Estimates from a network trained on simulations for possibly hypothetical materials

We ran ML-r2SCAN on CoCrTe₆ (R-3) and found that its wavelength at the reflectance minimum is 544 nm.

When AuSn₂Se (R-3m) is calculated with ML-r2SCAN+rVV10, the wavelength at the reflectance minimum is 597 nm.

When Al₅Zn₄Ga (P4/mmm) is calculated with ML-r2SCAN, the wavelength at the reflectance minimum is 636 nm.

We ran ML-r2SCAN on Sr₂Al₅Si₂Ag₃ (I4/mmm) and found that its wavelength at the reflectance minimum is 652 nm.

When CuCo₄Al₂ (R-3m) is calculated with ML-r2SCAN, the wavelength at the reflectance minimum is 461 nm.

When Ca₃AgAl₃Ge₂ (Cm) is calculated with ML-r2SCAN, the wavelength at the reflectance minimum is 524 nm.

We ran ML-r2SCAN on LaYPdGa (Amm2) and found that its wavelength at the reflectance minimum is 453 nm.

When Sc₄Te₅S (C2/m) is calculated with ML-r2SCAN+rVV10, the wavelength at the reflectance minimum is 427 nm.